tetragonal Bi2OS2 (space group P4/nmm), N incorporated on the O sublattice (NO)
functional: ML-r2SCAN+rVV10 with HSE06 band edges
remark: further charges may be stable
trap level Et − Ev (+/0): 0.09 eV